AlAsSb (25% Sb)–Hg0.25Zn0.25Cd0.0625Mg0.4375Se heterointerface, (001) orientation, at the in-plane lattice constant of InP by ML-HSE06 + SOC (remark: this method failed a lab check) -> hole barrier from the first layer into the second 0.93 eV
In0.4375Ga0.5625As/ZnSe on GaAs(001) by ML-HSE06 + SOC (remark: this method failed a lab check) -> hole barrier from the first layer into the second 1.06 eV
Al0.3125Ga0.6875As0.5P0.5–Al0.75Ga0.25As0.5625P0.4375 heterointerface, (001) orientation, at the in-plane lattice constant of GaAs by ML-HSE06 + SOC (remark: this method failed a lab check) -> hole barrier from the first layer into the second 0.24 eV
Al0.6875Ga0.3125As0.75Sb0.25/In0.1875Al0.8125As0.5P0.5 on InP(110) by ML-HSE06 + SOC (remark: this method failed a lab check) -> hole barrier from the first layer into the second 0.46 eV
Si0.4375Ge0.5Sn0.0625–Ge heterointerface, (001) orientation, at the in-plane lattice constant of Si by ML-HSE06 + SOC (remark: this method failed a lab check) -> hole barrier from the first layer into the second -0.31 eV
GaAsP (31.25% P)–InAlP (31.25% In) heterointerface, (001) orientation, at the in-plane lattice constant of GaAs by ML-HSE06 + SOC (remark: this method failed a lab check) -> hole barrier from the first layer into the second 0.72 eV
Ge/GaAs0.6875Sb0.3125 on GaAs(001) by ML-HSE06 + SOC (remark: this method failed a lab check) -> hole barrier from the first layer into the second 0.12 eV
In0.375Al0.625P0.9375Sb0.0625/In0.1875Ga0.8125As0.9375P0.0625 on In0.25Al0.75As(001) by ML-HSE06 + SOC (remark: this method failed a lab check) -> hole barrier from the first layer into the second -0.50 eV